Machine-learning estimates, not calculations

fcc Al(100) with a tetragonal MoO₂(101) overlayer
functional: ML-estimated r2SCAN+rVV10
work of separation: 2.3 J/m²

tetragonal PdHg(101) with a hexagonal La(0001) overlayer
functional: ML-estimated r2SCAN+rVV10
work of separation: 2.49 J/m²

orthorhombic BaSiO₃(001) with a fluorite-type PrH₂(110) overlayer
functional: ML-estimated r2SCAN+rVV10
remark: this method failed a lab check: work of separation
work of separation: 0.84 J/m²

orthorhombic Mo₂C(010) with a tetragonal Sn(100) overlayer
functional: ML-estimated r2SCAN+rVV10
work of separation: 2.72 J/m²

orthorhombic YAlO₃(110) with an orthorhombic TlI(010) overlayer
functional: ML-estimated r2SCAN+rVV10
work of separation: 0.67 J/m²

R-3m MoB2(01-12) on R-3m LiRhO2(0001)
functional: ML-estimated r2SCAN+rVV10
remark: this method failed a lab check: work of separation
work of separation: 1.74 J/m²

AlB2-type YSi₂(112̄0) with a η′-Cu₆Sn₅(100) overlayer
functional: ML-estimated r2SCAN+rVV10
work of separation: 1.39 J/m²

tetragonal Ba₂ZnN₂(101) with a hexagonal MoC(101̄0) overlayer
functional: ML-estimated r2SCAN+rVV10
remark: this method failed a lab check: work of separation
work of separation: 0.95 J/m²

Pd(111) on TiSi2(111) (C54 structure)
functional: ML-estimated r2SCAN+rVV10
remark: this method has passed no lab check, and failed one on pairs that react
work of separation: 3.97 J/m²

cubic NaBr(110) with a TiO₂(110) [P4₂/mnm] overlayer
functional: ML-estimated r2SCAN+rVV10
work of separation: 0.3 J/m²

trigonal Se(101̄0) with an orthorhombic P₂O₅(100) overlayer
functional: ML-estimated r2SCAN+rVV10
work of separation: 0.15 J/m²

orthorhombic LiC(101) with a tetragonal VNi₃(112) overlayer
functional: ML-estimated r2SCAN+rVV10
remark: this method failed a lab check: work of separation
work of separation: 1.85 J/m²

rhombohedral ZnTiO₃(0001) with a hexagonal NbB₂(101̄1) overlayer
functional: ML-estimated r2SCAN+rVV10
remark: this method failed a lab check: work of separation
work of separation: 1.15 J/m²

cubic SrTe(100) with a rock-salt MgO(100) overlayer
functional: ML-estimated r2SCAN+rVV10
work of separation: 0.39 J/m²

orthorhombic La₃TaO₇(110) with a cubic Fe(111) overlayer
functional: ML-estimated r2SCAN+rVV10
remark: this method failed a lab check: work of separation
work of separation: 1.48 J/m²

CrB-type TaB(010) with a monoclinic Ta₂Te₃(201̄) overlayer
functional: ML-estimated r2SCAN+rVV10
work of separation: 1.98 J/m²

SiO₂(001) [P4₁2₁2] with a rhombohedral NaRhO₂(101̄4) overlayer
functional: ML-estimated r2SCAN+rVV10
work of separation: 1.64 J/m²

cubic Na₂S(110) with a rhombohedral RbLaO₂(0001) overlayer
functional: ML-estimated r2SCAN+rVV10
work of separation: 0.18 J/m²

P63/mmc SrAgP(10-10) on P42/mnm MnO2(100)
functional: ML-estimated r2SCAN+rVV10
work of separation: 1.33 J/m²

hexagonal Zn(0001) with a NaCl-type ThGe(100) overlayer
functional: ML-estimated r2SCAN+rVV10
work of separation: 1.49 J/m²

hexagonal Ta₂AlC(0001) with an orthorhombic Pd₃S(111) overlayer
functional: ML-estimated r2SCAN+rVV10
work of separation: 4.56 J/m²

P63/mmc Zn(0001) on Cmc21 MoP2(010)
functional: ML-estimated r2SCAN+rVV10
work of separation: 1.03 J/m²

tetragonal AlInAs₂(112) [zincblende (110)] with a hexagonal MoS₂(0001) overlayer
functional: ML-estimated r2SCAN+rVV10
work of separation: 0.25 J/m²

trigonal CaZn₂As₂(101̄1) with an orthorhombic SrHfO₃(010) overlayer
functional: ML-estimated r2SCAN+rVV10
work of separation: 1.05 J/m²

hexagonal Zr(0001) with a hexagonal Tc(0001) overlayer
functional: ML-estimated r2SCAN+rVV10
work of separation: 4.65 J/m²

tetragonal Zr₂Si(101) with a hexagonal ScTe(101̄0) overlayer
functional: ML-estimated r2SCAN+rVV10
work of separation: 1.17 J/m²

cubic BaSnO₃(110) with a cubic C(110) overlayer
functional: ML-estimated r2SCAN+rVV10
work of separation: 2.39 J/m²

cubic Mg₃NF₃(100) with a tetragonal K₂MgH₄(001) overlayer
functional: ML-estimated r2SCAN+rVV10
work of separation: 1.26 J/m²

interface between Co(0001) and MgCO₃(101̄4)
functional: ML-estimated r2SCAN+rVV10
remark: this method failed a lab check: a work of adhesion's change between two substrates
work of separation: 0.52 J/m²

rhombohedral Fe₂O₃(101̄1) with a trigonal Li₂ZrF₆(101̄0) overlayer
functional: ML-estimated r2SCAN+rVV10
work of separation: 0.95 J/m²

Pm-3m Sc3InN(111) on P63mc ZnO(0001)A
functional: ML-estimated r2SCAN+rVV10
remark: this method failed a lab check: work of separation
work of separation: 4.74 J/m²

cubic OsSi(110) with a tetragonal Nb₄O₅(100) overlayer
functional: ML-estimated r2SCAN+rVV10
remark: this method failed a lab check: work of separation
work of separation: 4.4 J/m²